1. Pt5CuBi2 (Pmma): ML-r2SCAN DOS(EF) 0.510 per eV per atom
2. In5B4N9 (Pbcm): ML-r2SCAN shifted to the HSE06 gap predicted E_onset − Eg 0.624 eV
3. Na4WO5 (P-1), Na vacancy, in the growth that favours it most: ML-r2SCAN with HSE06 band edges (remark: further charges may be stable) charge-state +1 formation energy (EF at the VB maximum) 1.14 eV
4. CdSiN2(001) surface (I-42d), from the bulk band edges: ML-HSE06 E_vac − E_CBM 3.54 eV